# Neural-network predictions for possibly hypothetical materials

## a-Al₂O₃–ZrSn interface, interfacial oxygen 4.5 nm⁻²
ML-r²SCAN results
remark: a learned potential made the glass
ideal work of separation with unrelaxed surfaces: 2.48 J m-2

## crystalline HfTiC2 on amorphous Al2O3 with 4.5 O/nm² between them
ML-r²SCAN results
remark: a learned potential made the glass
ideal work of separation with unrelaxed surfaces: 2.95 J m-2

## largely disordered Tl on amorphous HfSiO4 with 4.5 O/nm² between them
ML-r²SCAN results
remark: a learned potential made the glass
ideal work of separation with unrelaxed surfaces: 1.61 J m-2

## a-Al₂O₃–Ti₃Zn interface
ML-r²SCAN results
remark: a learned potential made the glass
ideal work of separation with unrelaxed surfaces: 2.87 J m-2

## a-Al₂O₃–Sb₃Nb interface
ML-r²SCAN results
remark: a learned potential made the glass
ideal work of separation with unrelaxed surfaces: 0.23 J m-2

## a-Al₂O₃–Fe₃Zr interface, interfacial oxygen 2 nm⁻²
ML-r²SCAN results
remark: a learned potential made the glass
ideal work of separation with unrelaxed surfaces: 2.93 J m-2

## a-HfSiO₄–crystalline Nb₃MoN₄ interface
ML-r²SCAN results
remark: a learned potential made the glass
ideal work of separation with unrelaxed surfaces: 1.25 J m-2

## crystalline HfTa on amorphous ZrO2
ML-r²SCAN results
remark: a learned potential made the glass
ideal work of separation with unrelaxed surfaces: 4.24 J m-2

## a-SiO₂–Bi₃Ru interface
ML-r²SCAN results
remark: a learned potential made the glass
ideal work of separation with unrelaxed surfaces: 0.04 J m-2

## crystalline Hf3AlMg4 on amorphous ZrO2
ML-r²SCAN results
remark: a learned potential made the glass
ideal work of separation with unrelaxed surfaces: 3.17 J m-2

## a-Al₂O₃–crystalline Hf₃YC₄ interface, interfacial oxygen 4.5 nm⁻²
ML-r²SCAN results
remark: a learned potential made the glass
ideal work of separation with unrelaxed surfaces: 2.94 J m-2

## a-SiO₂–RuSn interface
ML-r²SCAN results
remark: a learned potential made the glass
ideal work of separation with unrelaxed surfaces: 0.04 J m-2

## a-ZrO₂–largely disordered Mg₃Ni interface, interfacial oxygen 2 nm⁻²
ML-r²SCAN results
remark: a learned potential made the glass
ideal work of separation with unrelaxed surfaces: 3.28 J m-2

## a-SiO₂–PbPd interface
ML-r²SCAN results
remark: a learned potential made the glass
ideal work of separation with unrelaxed surfaces: 0.04 J m-2

## a-HfO₂–crystalline HfAlN₂ interface
ML-r²SCAN results
remark: a learned potential made the glass
ideal work of separation with unrelaxed surfaces: 3.33 J m-2

## crystalline CoMoC2 on amorphous ZrO2 with 7 O/nm² between them
ML-r²SCAN results
remark: a learned potential made the glass
ideal work of separation with unrelaxed surfaces: 2.76 J m-2

## Tl3Sb on amorphous SiO2
ML-r²SCAN results
remark: a learned potential made the glass
ideal work of separation with unrelaxed surfaces: 0.15 J m-2

## a-ZrO₂–crystalline HfTiC₂ interface, interfacial oxygen 4.5 nm⁻²
ML-r²SCAN results
remark: a learned potential made the glass
ideal work of separation with unrelaxed surfaces: 4.36 J m-2

## Hf3Zr on amorphous ZrO2 with 2 O/nm² between them
ML-r²SCAN results
remark: a learned potential made the glass
ideal work of separation with unrelaxed surfaces: 4.29 J m-2

## a-ZrO₂–crystalline NbTiC₂ interface, interfacial oxygen 2 nm⁻²
ML-r²SCAN results
remark: a learned potential made the glass
ideal work of separation with unrelaxed surfaces: 3.76 J m-2

## crystalline HfTiC2 on amorphous ZrO2
ML-r²SCAN results
remark: a learned potential made the glass
ideal work of separation with unrelaxed surfaces: 2.05 J m-2

## a-ZrO₂–crystalline Hf₃ZrN₄ interface, interfacial oxygen 2 nm⁻²
ML-r²SCAN results
remark: a learned potential made the glass
ideal work of separation with unrelaxed surfaces: 4.70 J m-2

## a-SiO₂–largely disordered Ca₃Pt interface
ML-r²SCAN results
remark: a learned potential made the glass
ideal work of separation with unrelaxed surfaces: 3.04 J m-2

## a-HfO₂–largely disordered NiZr interface
ML-r²SCAN results
remark: a learned potential made the glass
ideal work of separation with unrelaxed surfaces: 3.82 J m-2

## a-SiO₂–IrSn interface
ML-r²SCAN results
remark: a learned potential made the glass
ideal work of separation with unrelaxed surfaces: 0.09 J m-2

## a-HfO₂–OsTl interface
ML-r²SCAN results
remark: a learned potential made the glass
ideal work of separation with unrelaxed surfaces: 0.35 J m-2

## a-ZrO₂–LaNi interface
ML-r²SCAN results
remark: a learned potential made the glass
ideal work of separation with unrelaxed surfaces: 3.38 J m-2

## a-Al₂O₃–largely disordered Ta₃Ba interface
ML-r²SCAN results
remark: a learned potential made the glass
ideal work of separation with unrelaxed surfaces: 3.15 J m-2

## a-Al₂O₃–crystalline Mo₃NbN₄ interface
ML-r²SCAN results
remark: a learned potential made the glass
ideal work of separation with unrelaxed surfaces: 1.53 J m-2

## a-HfO₂–Pt₃La interface, interfacial oxygen 2 nm⁻²
ML-r²SCAN results
remark: a learned potential made the glass
ideal work of separation with unrelaxed surfaces: 2.98 J m-2

## a-SiO₂–CrIr interface
ML-r²SCAN results
remark: a learned potential made the glass
ideal work of separation with unrelaxed surfaces: 1.14 J m-2

## a-HfSiO₄–Zr₃Mo interface
ML-r²SCAN results
remark: a learned potential made the glass
ideal work of separation with unrelaxed surfaces: 2.71 J m-2